Estimates, from a fitted model

# ML-estimated formation enthalpy [eV/atom]; ML-estimated highest phonon frequency [cm-1]
P1 Sb1 is -0.04, 307
NdCo2O4 is -2.20, 663
Gd1 Nb1 Se4 is -1.33, 271
Zr₀.₈₇Sc₀.₁₃O₁.₉₄₃₄ is -3.79, 761
TlCu3Se2 is -0.22, 204
HfSc is -0.11, 163
Al1 F6 Yb1 (R3̄) is -4.04, 687
Gd1 Zn4 is -0.36, 227
Na₀.₈₆In₀.₉₆Sn₁.₁₄O₄ is -1.96, 695
Ag15 F3 S16 Sb4 is -0.32, 407
Nd3Ge2O8I (C2/c) is -2.89, 825
F3 W1 is -2.32, 577
Ag2 Ca3 Se4 is -1.49, 213
F6 Rb2 Sn1 (Fm3̄m) is -2.97, 567
Ce₀.₉La₀.₁O₁.₉₁₅ is -3.81, 517
CaS2 is -1.64, 480